Predictions of a model fitted to DFT for real and hypothetical materials (not calculations):

We ran ML-r2SCAN+rVV10 with HSE06 band edges on the Os (0001)/ZnTiO3 (0001) (ilmenite structure) interface and found that its n-type Schottky barrier is 2.1 eV.
When Mo(110) on SrF2(111) (fluorite structure) is calculated with ML-r2SCAN+rVV10 with HSE06 band edges, the n-type Schottky barrier is 2.9 eV.
When the Ni (001)/YPO4 (100) (zircon structure) interface is calculated with ML-r2SCAN+rVV10 with HSE06 band edges, the n-type Schottky barrier is 3.7 eV.
When the Nb (110)/YF3 (111) (β-YF3 structure) interface is calculated with ML-r2SCAN+rVV10 with HSE06 band edges, the n-type Schottky barrier is 3.4 eV.
We ran ML-r2SCAN+rVV10 with HSE06 band edges on the Ni (001)/Li3PO4 (110) (lithiophosphate structure) interface and found that its n-type Schottky barrier is 4.4 eV.
When the Ag (001)/SnO2 (110) (rutile structure) interface is calculated with ML-r2SCAN+rVV10 with HSE06 band edges, the n-type Schottky barrier is -0.3 eV.
When the Pd (001)/Sr-terminated SrHfO3 (010) (orthorhombic perovskite structure) interface is calculated with ML-r2SCAN+rVV10 with HSE06 band edges, the n-type Schottky barrier is 3.1 eV.
When the Al3Sc (111)/HfO2 (100) (polar orthorhombic hafnia structure) interface is calculated with ML-r2SCAN+rVV10 with HSE06 band edges, the n-type Schottky barrier is 1.6 eV.
We ran ML-r2SCAN+rVV10 with HSE06 band edges on the Ni (001)/SrO (001) (rock salt structure) interface and found that its n-type Schottky barrier is 2.1 eV.
We ran ML-r2SCAN+rVV10 with HSE06 band edges on the Pt3Sn (111)/CuAlO2 (01−12) (delafossite structure) interface and found that its n-type Schottky barrier is 2.0 eV.
We ran ML-r2SCAN+rVV10 with HSE06 band edges on the Zn (0001)/Sc2O3 (110) (bixbyite structure) interface and found that its n-type Schottky barrier is 2.1 eV.
When the Pd (111)/K-terminated KMgF3 (001) (cubic perovskite structure) interface is calculated with ML-r2SCAN+rVV10 with HSE06 band edges, the n-type Schottky barrier is 5.9 eV.
When the Pb (111)/Li2CO3 (001) (zabuyelite structure) interface is calculated with ML-r2SCAN+rVV10 with HSE06 band edges, the n-type Schottky barrier is 3.4 eV.
We ran ML-r2SCAN+rVV10 with HSE06 band edges on CuZn(110) on KCl(110) (rock salt structure) and found that its n-type Schottky barrier is 3.0 eV.
When the Pb (111)/AlF3 (10−10) (rhombohedral trifluoride structure) interface is calculated with ML-r2SCAN+rVV10 with HSE06 band edges, the n-type Schottky barrier is 1.6 eV.
When Cd(0001) on Sr-ended SrZrO3(101) (orthorhombic perovskite structure) is calculated with ML-r2SCAN+rVV10 with HSE06 band edges, the n-type Schottky barrier is 2.1 eV.
We ran ML-r2SCAN+rVV10 with HSE06 band edges on the Pd (001)/KBr (110) (rock salt structure) interface and found that its n-type Schottky barrier is 2.4 eV.
We ran ML-r2SCAN+rVV10 with HSE06 band edges on the Ti (0001)/TiO2 (101) (anatase structure) interface and found that its n-type Schottky barrier is 0.0 eV.
When the Cr (110)/Ta3N5 (011) (pseudobrookite structure) interface is calculated with ML-r2SCAN+rVV10 with HSE06 band edges, the n-type Schottky barrier is 0.1 eV.
When the TiAl (101)/HfGeO4 (112) (scheelite structure) interface is calculated with ML-r2SCAN+rVV10 with HSE06 band edges, the n-type Schottky barrier is 2.1 eV.
When the Pt (001)/BaO (001) (rock salt structure) interface is calculated with ML-r2SCAN+rVV10 with HSE06 band edges, the n-type Schottky barrier is 1.6 eV.
When Ta(110) on CaTiO3(001) (orthorhombic perovskite structure) is calculated with ML-r2SCAN+rVV10 with HSE06 band edges, the n-type Schottky barrier is 0.0 eV.
We ran ML-r2SCAN+rVV10 with HSE06 band edges on the Au (001)/GeO2 (101) (rutile structure) interface and found that its n-type Schottky barrier is 0.6 eV.
We ran ML-r2SCAN+rVV10 with HSE06 band edges on the CuPd (110)/CaO (001) (rock salt structure) interface and found that its n-type Schottky barrier is 3.0 eV.